Output of a DFT surrogate for materials that may not exist (not calculations).

Compound & Space group & System & Method & Remark & Result \\
\hline
GaAs0.3125P0.6875/Al0.9375Ga0.0625As on InAs(110) & - & - & ML-HSE06 + SOC & this method failed a lab check & conduction band offset Ec(Al0.9375Ga0.0625As) − Ec(GaAs0.3125P0.6875) 0.62 eV \\
KMgSbO3 & P21/m & (001) surface & ML-r2SCAN+rVV10 & - & IP 4.49 eV \\
GaF3 (0001)/Mo3B2 (100) stack & - & - & ML-r2SCAN+rVV10 & this method failed a lab check & ideal work of separation (W_sep) 2.31 J/m2 \\
rhombohedral InSe (0001)/AlInN2 (110) [wurtzite (10-10)] stack & - & - & ML-r2SCAN+rVV10 with HSE06 band edges & - & valence band offset Ev(InSe) − Ev(AlInN2) 0.13 eV \\
Hf4Ni3Pd9 & Amm2 & neutral Vac_Ni defect, Ni-rich growth conditions & ML-r²SCAN & - & defect formation enthalpy ΔHf 1.51 eV \\
strontium magnesium diphosphate(011) surface & P2_1/c & - & ML-GGA-PBEsol & - & IP 6.20 eV \\
diindium trisulfide & R-3c & Tl_In defect & ML-HSE & further charges may be stable & transition level ε(0/+1) measured from the VBM 0.22 eV \\
1L WSSe (S side down)/Os (0001) interface & - & - & ML-r2SCAN+rVV10 & - & work of separation without relaxation 1.36 J/m2 \\
glassy Hf-Te-Si-O (cation ratio Hf:Te:Si = 93:4:3) & - & - & ML-r²SCAN & a learned potential made the glass & static dielectric constant 18.6 \\
TiH2 on top of diamond (110) & - & - & ML-r2SCAN with HSE06 band edges & this method failed a lab check & φBn 4.29 eV \\
Ca2ZrSe4 & Pbcm & - & ML-r²SCAN & - & modulus of elasticity in shear 27.8 GPa \\
TaRu (110)/Zn3P2 (001) stack & - & - & ML-r2SCAN+rVV10 & this method failed a lab check & ideal work of separation (W_sep) 2.73 J/m2 \\